C$_{14}$H$_8$Br$_6$ in P$\bar{1}$; ML-r2SCAN+rVV10; elastic constant C$_{33}$: 22 GPa
Fe$_2$Mn$_8$V$_9$ in R3; ML-DFT (r2SCAN); elastic constant C$_{33}$: 220 GPa
NiTeO$_3$ in Pbca; ML-DFT (r2SCAN); elastic constant C$_{33}$: 140 GPa
Sn$_6$AgPt$_3$ in R$\bar{3}$m; ML-DFT (r2SCAN); elastic constant C$_{33}$: 149 GPa